Values estimated by a neural network for possibly hypothetical materials (not calculations):

At the ML model of a dielectric-dependent hybrid + spin-orbit coupling level, La0.5Y0.5Al0.5Sc0.5O3/CaSnO3 on SrTiO3(001) (remark: this method failed a lab check) shows a conduction band step from La0.5Y0.5Al0.5Sc0.5O3 to CaSnO3 of -2.3 eV. At the ML-r2SCAN+rVV10 with HSE06 band edges level, Pm-3m TaIr3(110) on I-42d ZnSnP2(110) (remark: this method failed a lab check) shows an electron barrier height of 0.9 eV.